Rough figures, taken from calculations and perturbed at random

Compound, Space group, System, Theory, Remark, Result
wurtzite GaN, P63mc, Fe on Ga's site next to Sn on Ga's site, approximate HSE06, -, binding energy (positive if they attract) (Fe_Ga(-1) + Sn_Ga(+1) → Fe_Ga–Sn_Ga(0)) 0.62 eV
monoclinic HfO2, -, nearest-neighbour pair of Ti on the Hf sublattice and the Hf monovacancy, approximate HSE06, Ti_Hf–v_Hf(-4) may not be converged; Ti_Hf–v_Hf can rearrange into a lower defect; v_Hf(-4) may not be converged, pair binding energy at total charge -4 0.34 eV
4H-SiC, -, Si atom occupying a C site paired with a F_i interstitial, approximate HSE06, -, stabilization energy of the pair in Si_C(0) + F_i(+1) → Si_C–F_i(+1) 1.18 eV
Si-I, -, complex of substitutional In on the Si site and an extra Fe atom between lattice sites at nearest-neighbour separation, approximate HSE06, -, fixed-charge binding energy for In_Si(0) + Fe_i(+1) → In_Si–Fe_i(+1) 0.76 eV